Surrogate-model predictions

diamond cubic Si in Fd-3m, Pd on Si's site next to interstitial F; ML-HSE06; neutral binding energy 1.34 eV
α-quartz SiO2, Ba on Si's site next to interstitial H; ML-predicted HSE06; energy gain upon Ba_Si(-1) + H_i(+1) → Ba_Si–H_i(0) 3.02 eV
zinc-blende GaAs, Se on As's site next to Ta on Ga's site; surrogate HSE06; Fermi-level-dependent binding energy at mid-gap 0.05 eV
monoclinic ZrO2 in P21/c, nearest-neighbor pair of phosphorus on the zirconium site and substitutional germanium on the zirconium sublattice; ML-estimated HSE06; binding energy (positive if they attract) (Ge_Zr(+1) + P_Zr(+1) → Ge_Zr–P_Zr(+2)) 0.68 eV
HfZrO4 in Pc, nearest-neighbor pair of a F_O substitution and an As_O substitution, an ordered alloy; estimated HSE06; pair binding energy for a Fermi level at the host's own trapped hole's level -1.87 eV
BN in F-43m, Ti on the B sublattice immediately neighbouring Be on the B sublattice; ML-HSE06; binding energy evaluated at the valence band's top 0.86 eV
alpha-Al2O3 in R-3c, P_O substitutional defect next to the Ga_Al substitutional defect; estimated HSE06; Fermi-level-dependent binding energy at mid-gap 0.56 eV
InGaZnO4 in P2/m, Al replacing an In atom next to Sr replacing an In atom, an ordered alloy; estimated HSE06; complex binding energy, Al_In(0) + Sr_In(+1) → Al_In–Sr_In(+1) 0.5 eV
monoclinic HfO2, 1NN complex of the H_i defect with substitutional Sn on the Hf site; ML-predicted HSE06; binding energy, neutral complex from neutral partners 1.13 eV
rock-salt MgO, nearest-neighbor pair of a fluorine atom at an interstitial site and a nitrogen atom occupying an oxygen site; ML-predicted HSE06; binding energy (positive if they attract) (N_O(0) + F_i(0) → N_O–F_i(0)) 1.64 eV
wurtzite GaN in P63mc, Mn_Ga-Y_Ga complex; ML-predicted HSE06; binding energy (Fermi level at mid-gap) 0.24 eV
diamond (C), complex of Mg on the C sublattice and the Cl-on-C substitution at nearest-neighbour separation; ML-estimated HSE06; binding energy evaluated at the valence band's top 2.24 eV
zinc-blende GaP in F-43m, 1NN complex of the H interstitial with Zr occupying one Ga site; surrogate HSE06; binding energy for Zr_Ga(+1) + H_i(+1) → Zr_Ga–H_i(+2) -0.1 eV
4H-SiC in P63mc, single N interstitial and the Mg-on-Si substitution side by side; ML-predicted HSE06; pair binding energy (Mg_Si(-1) + N_i(0) → Mg_Si–N_i(-1)) 1.82 eV
zinc-blende SiGe, Sn on Ge's site next to interstitial Ni, an ordered alloy; estimated HSE06; reaction energy gain for Sn_Ge(0) + Ni_i(0) → Sn_Ge–Ni_i(0) 0.07 eV
wurtzite AlN, Br_N-Li_Al pair; ML-predicted HSE06; binding energy in the neutral charge state 8.99 eV
In0.5Ga0.5As, with In and Ga in alternate (001) planes (the real alloy is mostly random), complex of nickel in place of one indium atom and a Te_As substitution; ML-HSE06; binding energy (positive if they attract) (between neutral defects) 0.98 eV
beta-Si3N4, Te on N's site next to Ti on Si's site; ML-estimated HSE06; neutral complex dissociation energy 2.68 eV
quartz-type GeO2, complex of magnesium at a germanium site and a lithium atom at an interstitial site; ML-HSE06; binding energy when E_F lies at the conduction band's bottom 1.3 eV